CuZn(110) on WO3(001); ML-r2SCAN+rVV10 with HSE06 band edges; barrier height Φ_Bn: 0.22 eV
CoAl(110) on YAlO3(010) (orthorhombic perovskite structure); ML-r2SCAN+rVV10 with HSE06 band edges; barrier height Φ_Bn: 3.83 eV
Pt(111) on Ca-terminated CaTiO3(010); ML-r2SCAN+rVV10 with HSE06 band edges; barrier height Φ_Bn: 1.74 eV
Re(0001) on LaInO3(001); ML-r2SCAN+rVV10 with HSE06 band edges; barrier height Φ_Bn: 1.23 eV
In(101) on SnO2(101); ML-r2SCAN+rVV10 with HSE06 band edges; barrier height Φ_Bn: -0.29 eV
Pt3Sn(111) on WO3(−101); ML-r2SCAN+rVV10 with HSE06 band edges; barrier height Φ_Bn: 0.09 eV
V(110) on Sr-terminated SrHfO3(101); ML-r2SCAN+rVV10 with HSE06 band edges; barrier height Φ_Bn: 1.32 eV
CoAl(110) on NaCl(110); ML-r2SCAN+rVV10 with HSE06 band edges; barrier height Φ_Bn: 2.58 eV
Pd(111) on quartz-structured GeO2(0001); ML-r2SCAN+rVV10 with HSE06 band edges; barrier height Φ_Bn: 0.70 eV
TiN(001) on LaInO3(010); ML-r2SCAN+rVV10 with HSE06 band edges; barrier height Φ_Bn: 1.00 eV
CuZn(110) on TiO2-terminated BaTiO3(001); ML-r2SCAN+rVV10 with HSE06 band edges; barrier height Φ_Bn: 0.04 eV
Ir(001) on MoO3(100); ML-r2SCAN+rVV10 with HSE06 band edges; barrier height Φ_Bn: 0.38 eV
Ta(110) on Li2SiO3(100); ML-r2SCAN+rVV10 with HSE06 band edges; barrier height Φ_Bn: 2.06 eV
Bi(0001) on Y2SiO5(−111); ML-r2SCAN+rVV10 with HSE06 band edges; barrier height Φ_Bn: 3.33 eV
Pd(001) on Bi2O3(−101); ML-r2SCAN+rVV10 with HSE06 band edges; barrier height Φ_Bn: 1.87 eV
CuZn(110) on ThO2(110); ML-r2SCAN+rVV10 with HSE06 band edges; barrier height Φ_Bn: 3.17 eV